Learned estimates of DFT results (not calculations)

[ML-r2SCAN with hybrid band edges] a-Be₀.₉Mg₀.₁O/SiGe₃ gate stack (remark: a learned potential made the glass; this method failed a lab check): conduction-band offset (Be₀.₉Mg₀.₁O₁ minus SiGe₃) = 3.54 eV
[ML-r2SCAN with hybrid band edges] a-AlGaO₃/GaAs gate stack (remark: a learned potential made the glass; this method failed a lab check): conduction-band offset (AlGaO₃ minus GaAs) = 0.78 eV
[ML-r2SCAN with hybrid band edges] a-Sc₀.₇Sb₀.₃O₁.₈/4H-SiC gate stack (remark: a learned potential made the glass; this method failed a lab check): conduction-band offset (Sc₀.₇Sb₀.₃O₁.₈ minus 4H-SiC) = 0.17 eV
[ML-r2SCAN with hybrid band edges] a-Sc₀.₆Mg₀.₄S₁.₃/InGaSb₂ gate stack (remark: a learned potential made the glass; this method failed a lab check): conduction-band offset (Sc₀.₆Mg₀.₄S₁.₃ minus InGaSb₂) = 2.05 eV
[ML-r2SCAN with hybrid band edges] amorphous B0.8Mg0.2O1.4 on 4H-SiC (remark: a learned potential made the glass; this method failed a lab check): conduction-band offset (B₀.₈Mg₀.₂O₁.₄ minus 4H-SiC) = 2.80 eV
[ML-r2SCAN with hybrid band edges] a-In₀.₇Ta₀.₃O₁.₈/4H-SiC gate stack (remark: a learned potential made the glass; this method failed a lab check): conduction-band offset (In₀.₇Ta₀.₃O₁.₈ minus 4H-SiC) = -1.39 eV
[ML-r2SCAN with hybrid band edges] amorphous Al0.7Ga0.3O1.5 on GaSb (remark: a learned potential made the glass; this method failed a lab check): conduction-band offset (Al₀.₇Ga₀.₃O₁.₅ minus GaSb) = 1.38 eV
[ML-r2SCAN with hybrid band edges] a-Si₀.₆B₀.₄O₁.₈/monolayer MoSe₂ gate stack (remark: a learned potential made the glass; this method failed a lab check): conduction-band offset (Si₀.₆B₀.₄O₁.₈ minus MoSe₂) = 2.99 eV
[ML-r2SCAN with hybrid band edges] a-Sr₀.₈Hf₀.₂O₁.₂/monolayer WSe₂ gate stack (remark: a learned potential made the glass; this method failed a lab check): conduction-band offset (Sr₀.₈Hf₀.₂O₁.₂ minus WSe₂) = 2.76 eV
[ML-r2SCAN with hybrid band edges] a-Dy₂Zr₂O₇/In₂AsP gate stack (remark: a learned potential made the glass; this method failed a lab check; 4f levels left out): conduction-band offset (Dy₂Zr₂O₇ minus In₂AsP) = 2.74 eV
[ML-r2SCAN with hybrid band edges] a-Hf₀.₇Si₀.₃O₂/monolayer MoS₂ gate stack (remark: a learned potential made the glass; this method failed a lab check): conduction-band offset (Hf₀.₇Si₀.₃O₂ minus MoS₂) = 2.40 eV
[ML-r2SCAN with hybrid band edges] a-Ti₀.₈Ac₀.₂O₁.₆₃N₀.₁₈/monolayer WS₂ gate stack (remark: a learned potential made the glass; this method failed a lab check): conduction-band offset (Ti₀.₈Ac₀.₂O₁.₆₃N₀.₁₈ minus WS₂) = 0.72 eV
[ML-r2SCAN with hybrid band edges] a-MgSrO₂/Si gate stack (remark: a learned potential made the glass; this method failed a lab check): conduction-band offset (MgSrO₂ minus Si) = 1.26 eV
[ML-r2SCAN with hybrid band edges] amorphous B0.6Sc0.4O1.5 on 3C-SiC (remark: a learned potential made the glass; this method failed a lab check): conduction-band offset (B₀.₆Sc₀.₄O₁.₅ minus 3C-SiC) = 3.17 eV
[ML-r2SCAN with hybrid band edges] a-Ba₀.₉Si₀.₁O₁.₁/GaN gate stack (remark: a learned potential made the glass; this method failed a lab check): conduction-band offset (Ba₀.₉Si₀.₁O₁.₁ minus GaN) = 1.00 eV
[ML-r2SCAN with hybrid band edges] a-Y₂O₃/Ga₂AsSb gate stack (remark: a learned potential made the glass; this method failed a lab check): conduction-band offset (Y₂O₃ minus Ga₂AsSb) = 2.16 eV